Estimates, from a fitted model

Columns: ML-estimated elastic constant C44 [GPa]; ML-estimated mean atomic volume [Å³]; ML-estimated melting point [K]; ML-estimated θ_D [kelvin]
rubidium cobalt nickel chloride RbCo0.1Ni0.9Cl3 is 8.1, 24.8, 927, 202
cesium neodymium potassium bromide CsNd2K6Br13 is 6.2, 37.6, 927, 140
Nd-Y compound Nd0.05Y0.95 is 24.7, 33.2, 1624, 232
CaF14Te3 is 17.1, 15.75, 537, 212
Na3HfI7 is 7.1, 37.9, 812, 120
tin nickel oxide SnNiO3 is 85, 10.93, 2065, 507
Cd0.2Mg0.87Ga1.94O4 is 98, 10.45, 1962, 561
gadolinium niobium oxide Gd3Nb5O17 is 57, 12.55, 1889, 429
Zr-Ga compound Zr5Ga4 is 73, 19.41, 1811, 334
MnH2 (P42/mnm) is 46.7, 7.69, 1041, 533
GaCu is 58, 14.09, 760, 344
MgTa2Pb3O9 is 76, 13.38, 1596, 327
strontium oxide Sr2O3 is 39.1, 15.43, 1742, 387
molybdenum arsenide Mo3As7 is 98, 17.06, 1648, 411
La-Ag-Sn compound LaAgSn is 43.0, 26.3, 1489, 246
cobalt iron oxide Co0.25Fe0.75O is 51, 10.22, 1672, 442